Approximate values from a learned model for known or invented materials:

ML-DFT (r2SCAN) run on stack with a mixed oxide of polonium (75%) and scandium (25%) between amorphous SiO₂ and amorphous HfO₂ (remark: a learned potential made the glass; this method failed a lab check; the HfO2 is largely crystalline) finished: ΔVth = -0.78 V